ML estimates for possibly hypothetical materials (not simulated directly):

Task: estimate the ML-r2SCAN+rVV10 result for C11H16ClNO2 in P-1, no. 2.
Answer: θD (from mean phonon frequency) 2153 K

Task: estimate the ML-r2SCAN+rVV10 result for Mn8H12Br4 in P2_1/c, no. 14.
Answer: θD (from mean phonon frequency) 1134 K

Q: What does ML-r2SCAN+rVV10 give for Li3In7Cu3AuSe2S12 in I-4?
A: The θD (from mean phonon frequency) is 373 K.

Task: estimate the ML-r²SCAN result for Ge3Pt3Se4S4 in Pc, no. 7.
Answer: θD (from mean phonon frequency) 383 K

Q: What does ML-r²SCAN give for Cs2TiO3 in Cmcm, no. 63?
A: The θD (from mean phonon frequency) is 506 K.

Q: What does ML-r²SCAN give for Sr2Cu2ZrS5 in C2/m, no. 12?
A: The θD (from mean phonon frequency) is 341 K.

Task: estimate the ML-r²SCAN result for BaSr2Mg2F10 in I4/mmm, no. 139.
Answer: θD (from mean phonon frequency) 476 K

Task: estimate the ML-r²SCAN result for Sr5B4O10F2 in C2/c.
Answer: θD (from mean phonon frequency) 869 K

Q: What does ML-r²SCAN give for Al2SnO4 in P4_122, no. 91?
A: The θD (from mean phonon frequency) is 804 K.

Q: What does ML-r²SCAN give for EuHfS3 in Pnma, no. 62?
A: The θD (from mean phonon frequency) is 340 K.

Q: What does ML-r2SCAN+U give for GdCrS3 in R-3c?
A: The θD (from mean phonon frequency) is 405 K.

Q: What does ML-r²SCAN give for YNaTe2 in P3m1?
A: The θD (from mean phonon frequency) is 211 K.

Task: estimate the ML-r²SCAN result for HoEr2W3O12F3 in Cm, no. 8.
Answer: θD (from mean phonon frequency) 689 K

Q: What does ML-r²SCAN give for Na2Cr2O7 in Cmmm, no. 65?
A: The θD (from mean phonon frequency) is 740 K.

Task: estimate the ML-r2SCAN+rVV10 result for Fr12Y3TaBi2F36 in P2_1/m, no. 11.
Answer: θD (from mean phonon frequency) 387 K

Task: estimate the ML-r²SCAN result for RbGaH4 in P4/mmm, no. 123.
Answer: θD (from mean phonon frequency) 1372 K